{"compound": "(001)-oriented LaSb3Se6 surface", "space_group": "P21/m, monoclinic", "method": "ML-r2SCAN+rVV10", "ionization potential [eV]": 5.59}
{"compound": "CoAm2O4", "space_group": "P-1, triclinic", "system": "Co–Am antisite pair, charge: 0", "method": "ML-r2SCAN+U", "energy to exchange two nearby atoms [eV]": 1.95}